compound; symmetry; theory; predicted Eg (with SOC) [eV]
CaMnIrP2; #119; ML-r2SCAN; 0.0
CsH2AsO4; #11; ML-HSE06; 6.0
RbPuSe2; #166; ML-r2SCAN+rVV10; 0.4
La2Ti4O11; #150; ML-HSE06; 4.5
ScInMoO6; #60; ML-HSE06; 3.6
Fr2GeCl4; I4/mmm; ML-HSE06; 2.1
CsKSiSe2S; #12; ML-HSE06; 3.4
Ge2GaSnTe5; #1; ML-r2SCAN+rVV10; 0.0
Ca5Au2Ge2; #64; ML-r2SCAN; 0.0
Ba3CaO4; #65; ML-HSE06; 3.2
PtPS4; C2/m; ML-r2SCAN+rVV10; 0.0
YNb6Sn6; #191; ML-r2SCAN; 0.0